Estimates, from a fitted model

Columns: ML-estimated Debye temperature [kelvin]; ML-estimated Young's modulus [gigapascals]; ML-estimated formation enthalpy [eV/atom]
Mo4Er2Ni3C3 is 369 210 -0.33
NdTbV is 174 51 0.04
Li7S2 is 510 48.1 -1.03
NaNbNiAg2O5 is 329 111 -1.63
Ba3AlPS7 [Pnma] is 244 48.8 -1.72
Li0.01Sc0.99 is 349 75 -0.13
CsSbTe1.3O0.7 is 121 22.4 -0.94
LaCdAu4 is 177 88 -0.52
NaGe2Au2 is 188 52 -0.19
Yb4Ru3O12 is 439 203 -2.48
Na2Ga2N3 is 494 145 -0.46
CeCoS is 305 125 -1.36
NaNi2Se2 is 226 52 -0.56
TiVP is 576 282 -1.06
SrGe2As2 is 285 84 -0.54
Rb3Ge4Ru [#59] is 168 29.0 -0.25
GeIrS3 is 275 84 -0.50
Ba5Ga4Sb5 is 191 53 -0.85
LuInAu1.97Pt0.03 is 174 79 -0.70
PrPd0.711Ni0.079Bi1.98 is 179 73 -0.79
Lu2Ga8Fe is 295 129 -0.42
TaPt2Sb [Fm-3m] is 171 120 -0.58
Mg2.97Y0.03Sb1.5Bi0.5 is 206 38.6 -0.46
H1.3F0.7 [#194] is 226 10.0 -1.08